{"formula": "Ca4InZn", "sg": "No. 123", "xc": "ML-DFT-r2SCAN", "ε2^inter(1 eV)": 25.4}
{"formula": "GaHfNTi2", "sg": "No. 123", "xc": "ML-DFT-r2SCAN", "ε2^inter(1 eV)": 30.1}
{"formula": "Cu4Se4Zr3", "sg": "No. 71", "xc": "ML-DFT-r2SCAN", "ε2^inter(1 eV)": 18.4}
{"formula": "ordered Hf0.125Zr0.875CoAs", "sg": "No. 189", "xc": "ML-DFT-r2SCAN", "ε2^inter(1 eV)": 26.5}
{"formula": "Bi2Lu", "sg": "No. 63", "xc": "ML-DFT-r2SCAN", "ε2^inter(1 eV)": 30.6}
{"formula": "CuN", "sg": "No. 36", "xc": "ML-DFT-r2SCAN", "ε2^inter(1 eV)": 17.0}
{"formula": "N2Sb2Th3", "sg": "No. 12", "xc": "ML-r²SCAN+rVV10", "ε2^inter(1 eV)": 4.12}
{"formula": "In3Pt2TiZr2", "sg": "No. 38", "xc": "ML-DFT-r2SCAN", "ε2^inter(1 eV)": 43.1}
{"formula": "CaGaGeRh3", "sg": "No. 187", "xc": "ML-DFT-r2SCAN", "ε2^inter(1 eV)": 29.5}
{"formula": "Ta6In5Ag", "sg": "Immm", "xc": "ML-DFT-r2SCAN", "ε2^inter(1 eV)": 30.6}
{"formula": "EuMnSn2", "sg": "No. 139", "xc": "ML-r²SCAN+rVV10", "ε2^inter(1 eV)": 29.5}
{"formula": "Al6Sn6GeMo5", "sg": "P-62m", "xc": "ML-DFT-r2SCAN", "ε2^inter(1 eV)": 22.2}
{"formula": "MoNbSi4", "sg": "No. 12", "xc": "ML-DFT-r2SCAN", "ε2^inter(1 eV)": 12.8}
{"formula": "Ba12Ag6In", "sg": "Im-3", "xc": "ML-DFT-r2SCAN", "ε2^inter(1 eV)": 26.0}
{"formula": "Co2Hf3Mg", "sg": "No. 65", "xc": "ML-DFT-r2SCAN", "ε2^inter(1 eV)": 27.5}
{"formula": "AgCa2La5Rh4", "sg": "No. 139", "xc": "ML-r²SCAN+rVV10", "ε2^inter(1 eV)": 31.1}